A fitted model's guesses for real and hypothetical materials:

formula  symmetry  theory  imaginary part of the interband dielectric function at 0.5 eV
HfInRh3S2  No. 166  ML-DFT (r2SCAN)  26.4